Surrogate-model predictions for possibly hypothetical materials:

tetragonal Ru$_{2}$Zn$_{2}$Nb$_{3}$Y (P4/mmm) by ML-r2SCAN meta-GGA => estimated band gap E$_{g}$ 0.00 eV
Cd3O2Se (Cc) by ML-r2SCAN meta-GGA => estimated band gap E$_{g}$ 0.12 eV
Na2In3Ge (Cm) by ML-r2SCAN meta-GGA => estimated band gap E$_{g}$ 0.00 eV
tetragonal Au$_{6}$Ag$_{4}$Zn$_{8}$Y$_{3}$ (P$\bar{4}$m2) by ML-r2SCAN meta-GGA => estimated band gap E$_{g}$ 0.00 eV
orthorhombic Ga$_{4}$Pd$_{4}$Mg$_{3}$ (Immm) by ML-r2SCAN meta-GGA => estimated band gap E$_{g}$ 0.00 eV
hexagonal Sn$_{3}$RhRu$_{2}$Sc$_{3}$ (P$\bar{6}$2m) by ML-r2SCAN meta-GGA => estimated band gap E$_{g}$ 0.00 eV
rhombohedral Mo$_{6}$InSe$_{6}$S$_{2}$ (R$\bar{3}$) by ML-r2SCAN meta-GGA => estimated band gap E$_{g}$ 0.00 eV
rhombohedral Pt$_{9}$ReCo$_{2}$ZnNb$_{4}$ (R$\bar{3}$m) by ML-r2SCAN meta-GGA => estimated band gap E$_{g}$ 0.00 eV
rhombohedral Cr$_{2}$Na$_{9}$Sb$_{3}$TeO$_{5}$ (R$\bar{3}$m) by ML-r2SCAN+rVV10 => estimated band gap E$_{g}$ 0.28 eV
rhombohedral SnNiF$_{6}$ (R$\bar{3}$) by ML-TASK => estimated band gap E$_{g}$ 4.54 eV
orthorhombic Ba$_{2}$P$_{2}$O$_{7}$ (Pnma) by ML-r2SCAN+rVV10 => estimated band gap E$_{g}$ 5.88 eV
tetragonal IrNiIn$_{2}$Mg$_{2}$ (P4mm) by ML-r2SCAN meta-GGA => estimated band gap E$_{g}$ 0.00 eV
rhombohedral Ta$_{3}$WP$_{6}$O$_{24}$ (R3) by ML-r2SCAN+U => estimated band gap E$_{g}$ 1.66 eV
VB3 (C2/m) by ML-r2SCAN meta-GGA => estimated band gap E$_{g}$ 0.00 eV
triclinic Al$_{6}$Ca$_{4}$Si$_{3}$S$_{20}$ (P1) by ML-r2SCAN meta-GGA => estimated band gap E$_{g}$ 2.91 eV
Mg6Zn3Si7Ni4Rh4 (P4) by ML-r2SCAN meta-GGA => estimated band gap E$_{g}$ 0.00 eV